# Surrogate-model predictions (not calculations)

formula	symmetry	system	functional	remark	result
YCu5/CdTe(001)	-	-	ML-r2SCAN with HSE06 band edges	this method failed a lab check	electron barrier 0.17 eV
CuSbTe3	R3m	(0001) surface	ML-r2SCAN+rVV10	-	surface energy 0.24 J/m2
Al2TiO5	Cmcm	point defect Co_Ti	ML-r2SCAN with HSE06 band edges	further charges may be stable	transition level above valence band (+1/0) 1.04 eV
Sc2NbB6	P6/mmm	-	ML-r2SCAN	-	shear modulus 237 GPa
KTa0.5Sb0.5O3/La0.5Y0.5Al0.75Lu0.25O3 on PrScO3(001)	-	-	an ML model of a dielectric-dependent hybrid + spin-orbit coupling	this method failed a lab check	hole barrier from the first layer into the second -0.41 eV
Zn5Sn3As2O14	C2/c	point defect Zn_i	ML-r2SCAN with HSE06 band edges	further charges may be stable	transition level above valence band (0/-1) 3.05 eV
Li2Zn3S4	P-42m	(110) surface	an ML model of the study of adsorption in HSE06+D4 (starting from r2SCAN+rVV10's structures)	-	adsorption energy of O by HSE06+D4 2.04 eV
TiTaN2	P63/mmc	(10-10) surface	ML-RPBE	-	adsorption energy of H by RPBE -0.69 eV
Li7TaO6	R3	(10-14) surface, from the bulk band edges	ML-r2SCAN	-	ionization potential 5.24 eV
LaPd8As4	I4/m	-	ML-r2SCAN	-	formation energy -0.59 eV/atom
Mo3O8	Pbam	point defect V_O^{×}, O-rich growth conditions	ML-r2SCAN+U	-	formation energy 3.67 eV
Sr2MgTeO6	Fm-3m	-	ML-HSE06	-	predicted band gap 4.57 eV
TlNiF3	P63/mmc	-	ML-r2SCAN+U	-	hole mass 4.2 m_e
PaMg3Os4	Im-3m	(111) surface	ML-r2SCAN	-	surface energy 1.63 J/m2
C13H10BrN3O	P-1	-	ML-r2SCAN+rVV10	-	electron effective mass 6.6 m_e
VFeNiGa	I-4m2	-	ML-r2SCAN	-	plasma frequency 3.05 eV